| Crystal | Symmetry | Case | Method | Remark | Result |
|---|---|---|---|---|---|
| Er22Sc5In12Si3Ge8 | Cm | - | ML-r2SCAN | - | enthalpy of formation -0.8 eV atom⁻¹ |
| InGaP (18.75% In)/AlAsSb (37.5% Sb) heterojunction on GaAs0.1875P0.8125(001) | - | - | ML-HSE06 with spin–orbit coupling | this method failed a lab check | band offset VBM(In0.1875Ga0.8125P) − VBM(AlAs0.625Sb0.375) -0.8 eV |
| PrNbAg2 | P4/mmm | - | ML-r2SCAN | - | enthalpy of formation 0.0 eV atom⁻¹ |
| PS | P63/mmc | (10-12) surface, from the bulk band edges | ML-HSE06 | - | ionization energy 5.8 eV |